Estimates, from a fitted model

# ML-estimated highest optical mode frequency [cm⁻¹]; ML-estimated compression modulus [GPa]
Na$_{2}$NbO$_{4}$ (R-3, no. 148) 849 59
CaCuCO$_{3}$F$_{2}$ 1550 75
Y$_{2}$Cd$_{3}$Ge$_{3}$O$_{12}$ 797 126
Sr$_{10}$Si$_{17}$ 431 52
Se$_{0.3}$S$_{0.7}$ 437 10.4
Y$_{4}$Ge$_{3}$Rh$_{2}$O$_{9}$F$_{12}$ 814 101
NaCd3Si6 431 62
Ce$_{2}$SN$_{2}$ 566 119
Ce$_{0.9}$La$_{0.1}$O$_{1.935}$ 518 195
Al$_{0.267}$Ga$_{0.623}$B$_{2}$ 991 160
AsH$_{4}$As$_{3}$ 1727 11.7
HFeCr$_{2}$O$_{8}$ (C2/m, no. 12) 1535 42.8
LiCdCO$_{3}$F 1566 71
LiErS2 320 53
Sr$_{2}$EuVO$_{6}$ 822 102
Gd$_{2}$Sb$_{2}$As$_{2}$RuPt$_{2}$ 245 105